Surrogate-model predictions

With ML-estimated HSE06, we obtain for the sulfur–vacancy complex (SN–VSi) in beta-silicon nitride a binding energy (positive if they attract) (S_N(+1) + v_Si(0) → S_N–v_Si(+1)) of 3.53 eV. Calculations on the magnesium–manganese complex (MgAl–MnAl) in theta-alumina (space group C2/m, monoclinic) with ML-estimated HSE06 yield a binding energy (positive if they attract) (Fermi level at mid-gap) of 0.05 eV. Calculations on the lanthanum–oxygen complex (La$_\text{Hf}$–O$_\text{i}$) in monoclinic hafnium oxide with ML-HSE06 yield a binding energy (positive if they attract) (La_Hf(0) + O_i(+2) → La_Hf–O_i(+2)) of 0.96 eV. Calculations on the fluorine–oxygen complex (FC–OC) in 4H-silicon carbide (space group P6$_3$mc, hexagonal) with ML-estimated HSE06 yield a binding energy (positive if they attract) (F_C(0) + O_C(0) → F_C–O_C(0)) of 1.57 eV. With ML-HSE06, we obtain for the calcium–selenium complex (CaAl–SeN) in aluminum nitride a binding energy (positive if they attract) (Ca_Al(+1) + Se_N(+3) → Ca_Al–Se_N(+4)) of 1.7 eV. With ML-predicted HSE06, we obtain for Au on Si's site next to Sc on Si's site in diamond cubic Si (space group Fd-3m) a binding energy (positive if they attract) (Au_Si(-1) + Sc_Si(-1) → Au_Si–Sc_Si(-2)) of 0.74 eV.